Estimates, from a fitted model

For each compound: ML-estimated formation enthalpy [eV/at.]; ML-estimated thermal conductivity [W/m·K]; ML-estimated atomic volume Ω [Å³]; ML-estimated melting point [K]
Au7Cs3, -0.29 22 29 975
InC2, 0.47 43 14.6 1379
Ge2Au, 0.01 18 19.2 756
VSn, -0.17 5.7 18.7 1488
Ba2SO4, -2.71 1.7 17.5 1555
cesium tetrachloromanganate(II), -2.06 0.8 32 840
YPd4Ni, -0.52 37 16.4 1735
SrY2Ga2O7, -3.16 3.0 13.0 1933
Pt2N6, 0.63 38 11.9 848
iridium monosulfide, -0.36 32 15.4 1736
CrNaH3O5, -1.43 2.0 11.4 599
Si0.98Tl0.02, -0.01 29 20 1404
AlH2, 0.00 13 11.4 531
CuGe2, 0.02 39 16.9 744
indium oxyiodide, -1.29 2.8 25 1173
RhMn2, -0.27 25 13.8 1682
CuV2CO8, -1.88 2.7 12.3 1049
Al21Ru8, -0.56 11 14.6 1710
FeGeRh2, -0.41 28 13.5 1505
Sr1.9Ca0.1ZnN2, -0.67 2.8 19.1 1448
ErNaK2I6, -1.62 0.51 42 849
PdNi2O4, -1.01 8.0 10.3 1582
mercury monohydride, 0.18 10 16.1 349
YKO2, -3.09 6.6 15.9 2234
TeSeO5, -0.94 3.3 14.5 829
Ti2Hf, -0.03 18 19.3 1864
cerium monocarbide, -0.47 11 18.9 2133
Al3NiEu, -0.52 20 18.7 1342
MnCe2Sr2O7, -3.29 2.4 14.3 2157
SbAu, -0.05 27 23 720
PbPt4, -0.13 13 16.5 1499
Au2CrNa5F14, -2.31 1.1 13.8 723